Surrogate-model predictions

{"compound": "GaN", "space_group": "P63mc", "system": "interstitially diffusing Ta in charge state +1, wurtzite", "method": "surrogate r2SCAN", "migration barrier [eV]": 1.37}
{"compound": "SiC", "system": "diffusing Ni interstitials carrying total charge +2, 3C", "method": "estimated r2SCAN", "migration enthalpy [eV]": 2.77}
{"compound": "TaC", "system": "Au(C) diffusing via V(C), rock-salt", "method": "surrogate r2SCAN", "rate-limiting migration barrier [eV]": 3.83}
{"compound": "MgO", "system": "interstitially diffusing Co in the +3 charge state, rock-salt", "method": "ML-estimated HSE06", "rate-limiting migration barrier [eV]": 0.92}
{"compound": "ZnTe", "space_group": "F-43m", "system": "C hopping via vacancies, zinc-blende, on Te's site, paired with a vacancy of Te, charge +2", "method": "ML-estimated r2SCAN", "migration energy [eV]": 1.58}
{"compound": "Si2N2O", "space_group": "Cmc21", "system": "-1 state of Co atom at an interstitial site, orthorhombic", "method": "ML-estimated r2SCAN", "activation energy for migration [eV]": 0.61}
{"compound": "zinc-blende ZnS", "system": "interstitial Cu atoms in charge state +2", "method": "ML-predicted r2SCAN", "migration enthalpy [eV]": 0.45}
{"compound": "GaSb", "space_group": "F-43m", "system": "P_int(+1), zinc-blende", "method": "ML-r2SCAN", "migration energy [eV]": 0.65}
{"compound": "GeO2", "system": "Br atom at an interstitial site [+3], α-quartz", "method": "ML-predicted r2SCAN", "diffusion barrier [eV]": 1.19}
{"compound": "C", "space_group": "Fd-3m", "system": "W_C–V_C pair in charge state -2, diamond-cubic", "method": "ML-estimated HSE06", "rate-limiting migration barrier [eV]": 7.99}
{"compound": "CaF2", "space_group": "Fm-3m", "system": "As migration by the interstitial mechanism, fluorite-type, charge +1", "method": "surrogate HSE06", "migration enthalpy [eV]": 1.22}
{"compound": "wurtzite AlN", "system": "Cl on N moving with a neighbouring V_N in charge state +1", "method": "ML-estimated r2SCAN", "energy barrier for diffusion (excluding formation) [eV]": 5.08}
{"compound": "WS2", "system": "diffusing Nb interstitials [+1], bulk 2H", "method": "estimated r2SCAN", "long-range migration barrier [eV]": 1.46}
{"compound": "TiO2", "system": "Au atom at an interstitial site with charge -1, anatase", "method": "estimated r2SCAN", "diffusion barrier [eV]": 1.05}
{"compound": "TiSi2", "space_group": "Fddd", "system": "Mn migration by the vacancy mechanism, C54, on Si's site, paired with a vacancy of Si", "method": "ML-predicted r2SCAN", "activation energy for migration [eV]": 1.3}
{"compound": "wurtzite ZnO", "system": "Ti interstitial in charge state 0", "method": "ML-estimated r2SCAN", "migration enthalpy [eV]": 1.17}
{"compound": "SnO", "space_group": "P4/nmm", "system": "interstitial Ti diffusion, tetragonal, charge +2", "method": "ML-estimated HSE06", "activation energy for migration [eV]": 0.83}
{"compound": "Al2O3", "space_group": "C2/m", "system": "As_O–V_O complex, q = +3, θ-phase", "method": "ML-predicted r2SCAN", "hopping barrier for long-range diffusion [eV]": 2.49}
{"compound": "HfO2", "system": "+2 state of vacancy-mediated Te_O (V_O partner), polar orthorhombic", "method": "ML-estimated r2SCAN", "migration barrier [eV]": 2.27}
{"compound": "zinc-blende BAs", "system": "interstitial vanadium diffusion, doubly positive", "method": "ML-HSE", "migration barrier [eV]": 2.84}